- Al8TePtS6 (Pmn21): ML-r2SCAN+rVV10 formation energy per atom -0.95 eV atom⁻¹
- In0.8Y0.2O1.5/4H-SiC: ML-r2SCAN with hybrid band edges (remark: a learned potential made the glass; this method failed a lab check) conduction-band offset ΔEc (insulator relative to the semiconductor) -1.85 eV
- GaSb/Al0.375Ga0.625As0.3125P0.6875 heterostructure grown on GaP0.5Sb0.5(001): ML-HSE06 + SOC (remark: this method failed a lab check) band offset CBM(second layer) − CBM(first layer) -0.22 eV
- monolayer MoS2 in contact with TiN(100): ML-r2SCAN+rVV10 work of adhesion W_adh for rigid separation 0.78 J m-2